Crystal & Space group & Method & Result \\
\hline
Al1 La1 N1 Ni2 & Cmcm, no. 63 & ML-r2SCAN & unscreened plasma frequency 3.2 eV \\
As2 Ca1 Pd1 Pt1 & I4̄m2, no. 119 & ML-r2SCAN & unscreened plasma frequency 4.4 eV \\
Ca1 In4 La1 Rh2 & Amm2, no. 38 & ML-r2SCAN & unscreened plasma frequency 3.8 eV \\
Mo7B2 & Pmmn & ML-r2SCAN, from the Fermi surface & ⟨ωp⟩ 3.8 eV \\
As1 Cu1 Mg1 & F4̄3m, no. 216 & ML-r2SCAN & unscreened plasma frequency 1.5 eV \\
Sc6AuTe & P4/mmm & ML-r2SCAN & unscreened plasma frequency 2.4 eV \\
Fe1 In2 Ta6 & C2/m, no. 12 & ML-r2SCAN & unscreened plasma frequency 2.7 eV \\
Cu10 In9 Ni2 Sr3 & I4mm, no. 107 & ML-r2SCAN & unscreened plasma frequency 4.8 eV \\
La2 Ru2 Si2 Sn5 & C2, no. 5 & ML-r2SCAN & unscreened plasma frequency 2.3 eV \\
Mo1 Ni3 P5 & Pmn2₁, no. 31 & ML-r2SCAN+rVV10 & unscreened plasma frequency 2.8 eV \\
Mo1 V5 W2 & I4/mmm, no. 139 & ML-r2SCAN & unscreened plasma frequency 6.7 eV \\
Ca4GaSi3 & Pmm2 & ML-r2SCAN & unscreened plasma frequency 2.5 eV \\
Al1 Hf1 Pd4 & F4̄3m, no. 216 & ML-r2SCAN & unscreened plasma frequency 3.8 eV \\
Ti12Zn5Ga3Ag3Pt & P1 & ML-r2SCAN & unscreened plasma frequency 2.0 eV \\
Rh6In3Sn2B2 & P-62m & ML-r2SCAN & unscreened plasma frequency 3.6 eV \\
Cd2 F9 K3 Li1 & P3̄m1, no. 164 & ML-r2SCAN & unscreened plasma frequency 0.9 eV \\
Nd3SnN & C2/m & ML-r2SCAN & Drude plasma frequency calculated with r2SCAN 2.2 eV \\
Sr3Mn3Nb4FeAg2 & P4mm & ML-r2SCAN & unscreened plasma frequency 2.4 eV \\
Se8 Y5 & C2/m, no. 12 & ML-r2SCAN & Drude plasma frequency calculated with r2SCAN 1.5 eV \\
VCu63 & Cmmm & ML-r2SCAN & unscreened plasma frequency 4.9 eV \\
In3 Mg3 Pd2 Pt1 & P6̄2m, no. 189 & ML-r2SCAN & unscreened plasma frequency 5.4 eV \\
Co1 Cu1 Si2 & P4/nmm, no. 129 & ML-r2SCAN & unscreened plasma frequency 4.5 eV \\
C3 Cr1 La3 & Cmcm, no. 63 & ML-r2SCAN & unscreened plasma frequency 1.9 eV \\
Ga4 La2 Rh3 Zn1 & P4̄m2, no. 115 & ML-r2SCAN & unscreened plasma frequency 4.1 eV \\
MnCoPtAl & F-43m & ML-r2SCAN & unscreened plasma frequency 5.3 eV \\
La4 Sb1 Te3 & P2/c, no. 13 & ML-r2SCAN+rVV10 & unscreened plasma frequency 3.8 eV \\
Al1 Cu1 Mg1 Sc1 & F4̄3m, no. 216 & ML-r2SCAN & unscreened plasma frequency 5.2 eV \\
MnRhAuCu & I-4m2 & ML-r2SCAN & unscreened plasma frequency 3.5 eV \\
B2 Ca9 Cu2 Rh3 & C2/m, no. 12 & ML-r2SCAN+rVV10 & unscreened plasma frequency 2.5 eV \\
Bi1 Pd9 Sb2 & P4/mmm, no. 123 & ML-r2SCAN & unscreened plasma frequency 3.7 eV \\
NiRh4Ge6 & I-42m & ML-r2SCAN & unscreened plasma frequency 3.0 eV \\
Se1 Te2 Ti2 & Pc, no. 7 & ML-r2SCAN & Drude plasma frequency calculated with r2SCAN 1.3 eV \\